Predictions of a model fitted to DFT for known or invented materials.

formula; space group; theory; result
F-43m InP(110) on Pnma CaTiO3(010); -; ML-r²SCAN+rVV10 with HSE06 band edges; valence band offset (InP relative to CaTiO3) 2.48 eV
Ba3Nb2O8; C2/c; ML-hybrid DFT (HSE06); high-frequency dielectric constant ε∞ 3.30